La3IrGa3Sn2 (P-62m) by ML-DFT (r2SCAN) → sunlight absorbed by an opaque piece 47.5 %
beta-lithium boron nitride, O incorporated on the N sublattice, at the chemical potential limit most favorable to the defect by ML-r2SCAN with HSE06 band edges (remark: further charges may be stable) → formation energy with Fermi level at valence band top (charge -1) 5.37 eV
Ti₆In₆Sn₅Ir₃ (Amm2) by ML-DFT (r2SCAN) → longitudinal sound speed 4.44 km/s
La2TeF4 (R-3m), at 300 K by ML-DFT (r2SCAN) → median free path (heat carriers) 14.0 nm
strontium magnesium fluoride (SrMgF₄) (Cmc2₁), H interstitial defect, at the chemical potential limit most favorable to the defect by ML-r2SCAN with HSE06 band edges (remark: further charges may be stable) → formation energy with Fermi level at valence band top (charge 0) 3.34 eV
Sc6GeRu2 (Fmmm) by ML-DFT (r2SCAN) → log moment slope with log volume 0.54
ZnNbAl12 (Amm2), (010) surface by ML-DFT (r2SCAN) → tensile surface stress averaged over directions 1.34 N/m
TiNi₄Al₅ (P4/mmm) by ML-DFT (r2SCAN) → log moment slope with log volume 4.58
La₅YO₈(NO₃)₂ (P1̄) by ML-DFT (r2SCAN) → elastic constant (C66) 36.1 GPa
K₂Cu₂NiPdSe₆O₂₄ (R3̄m) by ML-r2SCAN shifted to the HSE06 gap → birefringence at 589 nm 0.070
Ba2NiGa (R3m) by ML-DFT (r2SCAN) → elastic constant (C11) 30 GPa
Pd3B (Pnma) by ML-DFT (r2SCAN) → vibrational free energy (200 K) 18.1 meV/atom
Y₆PtSe₂O₃ (C2/m) by ML-DFT (r2SCAN) → estimated band gap with spin-orbit coupling 0.01 eV
Ba4Zn6In8CuAg (P-4m2) by ML-DFT (r2SCAN) → permittivity at 633 nm (ε1) -4.9
Ni3Pd (I4/mmm) by ML-DFT (r2SCAN) → reflectance (450 nm) 67.6 %
Y₂N (R3̄m) by ML-r2SCAN+rVV10 → interband ε2 (1.25 eV) 15.8
Nb4GaCoIrPt (R3) by ML-DFT (r2SCAN) → resistivity times mean free path along worst axis 22.1 ×10⁻¹⁶ Ω m²
Mn2TiSi (Fm-3m) by ML-DFT (r2SCAN) → wavelength (dip in reflectance) 546 nm
Ru6Au (I41/amd) by ML-DFT (r2SCAN) → states at Fermi level with spin-orbit coupling 0.84 per eV per atom
La₃Pt₂Ga₉ (Immm) by ML-DFT (r2SCAN) → permittivity at 633 nm (ε2) 26.7
Zr₅Ti₅Po₃Ir₂O₃₀ (Imm2) by ML-r2SCAN+U shifted to the HSE06 gap → birefringence at 589 nm 0.188
Ge₃H₅F₅O₂S (P2₁/c) by ML-r2SCAN+rVV10 shifted to the HSE06 gap → refractive index at long wavelengths 1.67
SmSBr (P4/nmm) by ML-r2SCAN+rVV10 shifted to the HSE06 gap → refractive index at 589 nm 2.42
ruthenium(III) oxide (Ru₂O₃) (P6₃/mmc) by ML-DFT (r2SCAN) → permittivity at 633 nm (ε2) 8.7